an ML model of the study of a defect (r²SCAN+rVV10, against HSE06's band edges) predicts that interstitial H in MnI2 in P-3m1 (remark: further charges may be stable) has a defect's formation energy in mid-gap, under the growth that favours it of 2.13 eV.
ML-r²SCAN+rVV10 with HSE06 band edges predicts that a copper dopant on an arsenic site in As$_{2}$Se$_{3}$ in P2$_{1}$/c (growth conditions giving the lowest defect formation energy) (remark: further charges may be stable) has a formation energy with Fermi level in mid gap of 0.70 eV.
ML-r²SCAN with HSE06 band edges gives a nickel dopant on an aluminum site in ordered Al$_{0.5}$In$_{0.5}$AgW$_{2}$O$_{8}$ in P2/c (growth conditions giving the lowest defect formation energy) (remark: further charges may be stable) a formation energy with Fermi level in mid gap of 0.14 eV.
an ML model of the study of a defect (r²SCAN, against HSE06's band edges) predicts that a lithium interstitial in SiBCP in P3m1 (remark: further charges may be stable) has a defect's formation energy in mid-gap, under the growth that favours it of 1.57 eV.
ML-r²SCAN with HSE06 band edges predicts that a zirconium dopant on a lanthanum site in BaLaInO$_{4}$ in P$\bar{4}$2m (growth conditions giving the lowest defect formation energy) (remark: further charges may be stable) has a formation energy with Fermi level in mid gap of 0.82 eV.
ML-r²SCAN with HSE06 band edges gives a hydrogen interstitial in LiBaAlTe$_{3}$ in Cmcm (growth conditions giving the lowest defect formation energy) (remark: further charges may be stable) a formation energy with Fermi level in mid gap of 1.44 eV.
ML-r²SCAN with HSE06 band edges gives an oxygen monovacancy in CaTi$_{4}$O$_{9}$ in Pmmn (growth conditions giving the lowest defect formation energy) (remark: further charges may be stable) a formation energy with Fermi level in mid gap of -1.15 eV.
ML-r²SCAN with HSE06 band edges gives a magnesium monovacancy in CaMg$_{2}$As$_{2}$ in P$\bar{3}$m1 (growth conditions giving the lowest defect formation energy) (remark: further charges may be stable) a formation energy with Fermi level in mid gap of 0.80 eV.
ML-r²SCAN with HSE06 band edges predicts that a magnesium dopant on a copper site in Cu$_{2}$BeSnS$_{4}$ in I$\bar{4}$2m (growth conditions giving the lowest defect formation energy) (remark: further charges may be stable) has a formation energy with Fermi level in mid gap of 0.64 eV.
an ML model of the study of a defect (r²SCAN, against HSE06's band edges, with one trapped carrier's self-interaction removed) gives a magnesium dopant on a gallium site in TlGaS$_{2}$ in C2/c (remark: further charges may be stable) a defect's formation energy in mid-gap, under the growth that favours it of 0.06 eV.
an ML model of the study of a defect (r²SCAN+rVV10, against HSE06's band edges) predicts that a boron interstitial in MgIn$_{2}$SnAs$_{4}$ in I$\bar{4}$2m (remark: further charges may be stable) has a defect's formation energy in mid-gap, under the growth that favours it of 3.69 eV.
ML-r²SCAN with HSE06 band edges gives a gadolinium dopant on a zirconium site in zircon (ZrSiO$_{4}$) (growth conditions giving the lowest defect formation energy) (remark: further charges may be stable) a formation energy with Fermi level in mid gap of -0.52 eV.
an ML model of the study of a defect (r²SCAN+rVV10, against HSE06's band edges) predicts that a hydrogen interstitial in ordered GaAs$_{0.5}$P$_{0.5}$ in P$\bar{4}$m2 (remark: further charges may be stable) has a defect's formation energy in mid-gap, under the growth that favours it of 2.20 eV.
ML-r²SCAN with HSE06 band edges gives interstitial O in Li2Cu2TeO6 in C2/m (in the growth that favours it most) (remark: further charges may be stable) a formation energy with Fermi level in mid gap of 2.32 eV.
ML-r²SCAN+rVV10 with HSE06 band edges gives a nitrogen dopant on a sulfur site in Ba$_{2}$TiS$_{4}$ in P2$_{1}$/m (growth conditions giving the lowest defect formation energy) (remark: further charges may be stable) a formation energy with Fermi level in mid gap of 2.46 eV.
ML-r²SCAN with HSE06 band edges predicts that Mn on Zr's site in Sr2Zr3O8 in C2/m (in the growth that favours it most) (remark: further charges may be stable) has a formation energy with Fermi level in mid gap of 0.85 eV.
ML-r²SCAN with HSE06 band edges gives a nickel interstitial in 1:2 ordered perovskite Ba$_{3}$MgTa$_{2}$O$_{9}$ (growth conditions giving the lowest defect formation energy) (remark: further charges may be stable) a formation energy with Fermi level in mid gap of 2.19 eV.
ML-r²SCAN+rVV10 with HSE06 band edges gives a carbon dopant on a sulfur site in LaS$_{3}$ in P$\bar{4}$2$_{1}$m (growth conditions giving the lowest defect formation energy) (remark: further charges may be stable) a formation energy with Fermi level in mid gap of 3.49 eV.
ML-r²SCAN+rVV10 with HSE06 band edges predicts that Pd on In's site in In2GaF5 in C2/c (in the growth that favours it most) (remark: further charges may be stable) has a formation energy with Fermi level in mid gap of 1.24 eV.
an ML model of the study of a defect (r²SCAN, against HSE06's band edges, with one trapped carrier's self-interaction removed) predicts that a titanium dopant on an aluminum site in CdAlPSe in R3m (remark: further charges may be stable) has a defect's formation energy in mid-gap, under the growth that favours it of 1.68 eV.
an ML model of the study of a defect (r²SCAN, against HSE06's band edges) gives a beryllium dopant on a silicon site in Si$_{3}$N$_{4}$ in P31c (remark: further charges may be stable) a defect's formation energy in mid-gap, under the growth that favours it of 1.31 eV.
ML-r²SCAN with HSE06 band edges predicts that a lithium dopant on a magnesium site in MgSiN$_{2}$ in Pna2$_{1}$ (growth conditions giving the lowest defect formation energy) (remark: further charges may be stable) has a formation energy with Fermi level in mid gap of 0.29 eV.
ML-r²SCAN with HSE06 band edges predicts that a hydrogen interstitial in Ge in I$\bar{4}$3m (growth conditions giving the lowest defect formation energy) (remark: further charges may be stable) has a formation energy with Fermi level in mid gap of 1.91 eV.
ML-r²SCAN with HSE06 band edges predicts that a fluorine dopant on an oxygen site in LaOS in Cmce (growth conditions giving the lowest defect formation energy) (remark: further charges may be stable) has a formation energy with Fermi level in mid gap of 0.98 eV.